| compound | space group | system | method | remark | result |
|---|---|---|---|---|---|
| BaF6Se | R-3, No. 148 | - | ML-r2SCAN+U | without LO-TO splitting | highest optical phonon frequency at Γ 537 cm^-1 |
| Sr5Si3 in contact with ZnTe(110) | - | - | ML-r2SCAN | - | interface energy -1.25 J m⁻² |
| Rh3Se8 in contact with BeTe(110) | - | - | ML-r2SCAN with HSE06 band edges | this method failed a lab check | Schottky barrier Φn 1.99 eV |
| Be3Sn4 | I4/mmm, No. 139 | - | ML-r2SCAN | - | room-temperature resistivity 11.7 μΩ-cm |
| non-crystalline Y0.35Zr0.35Si0.24B0.06O1.8 | - | - | ML-r2SCAN with HSE06's shift | a learned potential made the glass; this method failed a lab check | estimated band gap energy by the Tauc method 5.50 eV |
| CaN4Ta2 | R-3m, No. 166 | - | ML-r2SCAN | - | mean linear CTE at 300 K 8.6 10⁻⁶/K |
| Hf2K2S5 | C2/c, No. 15 | - | ML-r2SCAN | - | high-frequency dielectric constant ε∞ (r2SCAN) 5.21 |
| Ga3La4Lu2N3 | Cmcm, No. 63 | (0 1 0) face | ML-PBEsol | - | workfunction 2.57 eV |
| junction between AlGaSb (Al content 50%) and InGaSb (In content 12.5%) on a (110) Hg0.0625Cd0.9375Se substrate | - | - | ML-HSE06 with spin–orbit coupling | this method failed a lab check | CBM of In0.125Ga0.875Sb relative to Al0.5Ga0.5Sb -0.41 eV |
| film of cubic YPd3(100) on triclinic Ca2V2O7(101) | - | - | ML-r2SCAN+rVV10 | this method failed a lab check | ideal work of separation 1.26 J m⁻² |
| Ba4Pt | Pmc2_1, No. 26 | - | ML-PBEsol with spin–orbit coupling | - | room-temperature resistivity 107 μΩ-cm |
| K2O6SbTa | R-3m, No. 166 | - | ML-HSE06 | - | ion-clamped dielectric constant 3.44 |